Values estimated by a neural network for possibly hypothetical materials

* Nb<sub>3</sub>Te(110) [Pm-3n] on top of CdZnTe<sub>2</sub>(001) [P-4m2] [zincblende (100)]: ML-r²SCAN+rVV10 with HSE06 band edges (remark: this method failed a lab check) n-SBH 0.68 eV
* Ag(100) [Fm-3m] on top of MgGeN<sub>2</sub>(100) [Pna2<sub>1</sub>]: ML-r²SCAN+rVV10 with HSE06 band edges (remark: this method failed a lab check) n-SBH 2.23 eV
* Pm-3m CoGa(110) on Pnma YAlO3(100), fit 2: ML-r²SCAN+rVV10 with HSE06 band edges (remark: this method failed a lab check) n-SBH 3.24 eV
* Pm-3m HoTl(110) on Fm-3m HfO2(110): ML-r²SCAN+rVV10 with HSE06 band edges (remark: this method failed a lab check; 4f levels left out) n-SBH 0.79 eV